Rough figures, taken from calculations and perturbed at random.

Next is Al substituting for Ge or Si at the Si$_{0.75}$Ge$_{0.25}$/Si(001) heterointerface (1.69×10¹⁴ atoms/cm²) (remark: the alloy is an ordered stand-in), where approximate r2SCAN puts the segregation energy relative to bulk silicon at -0.21 eV.
As for diffusion of O-site S via O vacancies in aluminum(III) oxide (C2/m, θ-phase, q = +2), the upper-bound migration energy E$_m$ parallel to the (1 0 0) plane with approximate r2SCAN comes out at about 2.77 eV.
Within approximate HSE06, the binding energy E$_b$ (positive = bound) for neutral pair from neutral constituents for a H–Hf defect pair (H$_{i}$–Hf$_{Al}$) in theta-aluminum(III) oxide (C2/m) comes to about 4.0 eV.
For the interfacial work of separation for a cubic LaMg$_2$ (100)/hexagonal SrCuAs (10$\bar{1}$0) stack (remark: this method failed a lab check: work of separation), the approximate r²SCAN+rVV10 value is about 1.60 J m⁻².
The approximate HSE06 functional places the interface segregation energy with respect to a bulk-like site in GaAs for Cd replacing Al or Ga at the interface of AlAs grown on GaAs(001) (1.56×10¹⁴ atoms/cm²) at 0.0 eV.
We consider Ca on La's site next to a vacancy of La in rhombohedral LaAlO3 (R-3c) (remark: the host may rearrange around Ca_La–v_La(0)), for which the approximate HSE06 metastable (0/-1) acceptor level below the conduction band is 4.20 eV.
Approximate r2SCAN interface segregation energy with respect to a bulk-like site in GaAs for Mn replacing Al or Ga at the interface of AlAs grown on GaAs(001) (1.56×10¹⁴ atoms/cm²): about 0.01 eV.
Question: For a ZrSe$_2$/W$_{0.25}$Mo$_{0.75}$Te$_2$ heterobilayer (remark: unreliable, as it has next to no gap; this method failed a lab check: barrier for holes), what is the valence band lineup (bottom layer measured from the top layer) in approximate r²SCAN+rVV10 with HSE06 band edges? Answer: 1.0 eV.
The interface segregation energy with respect to a bulk-like site in InP obtained with approximate r2SCAN for Be replacing Ga or In at the interface of In$_{0.5}$Ga$_{0.5}$As grown on InP(001) (0.72×10¹⁴ atoms/cm²) is -0.1 eV.
For Na migration by the interstitial mechanism in CaF2 (Fm-3m, fluorite-type, charge +1), the E$_m$ (3D) expected from approximate HSE06 is about 2.39 eV.
Density functional theory with approximate r2SCAN puts the upper limit on E$_{mig}$ for 3D diffusion for Cl migration by the interstitial mechanism in ZrO2 (P21/c, monoclinic, charge +1) (remark: The r2SCAN search in 96 sites also met a path whose top is at only about 1.2 eV) at about 2.30 eV.
For a system consisting of interstitial O diffusion in yttrium(III) fluoride (Pnma, orthorhombic, q = -2), the approximate HSE06 migration energy for two-dimensional diffusion in the (1 0 0) plane is about 0.88 eV.
The entry for a vacancy–S defect pair (Vac$_{Zn}$–S$_{O}$) in zinc monoxide (remark: S_O–v_Zn can rearrange into a lower defect) records the approximate HSE06 binding energy E$_b$ (positive = bound) for neutral pair from neutral constituents as 1.89 eV.
The binding energy E$_b$ (positive = bound) for neutral pair from neutral constituents that approximate HSE06 assigns to a Na–C defect pair (Na$_{i}$–C$_{Si}$) in elemental silicon (remark: the host may rearrange around C_Si–Na_i(0)) is about -0.54 eV.
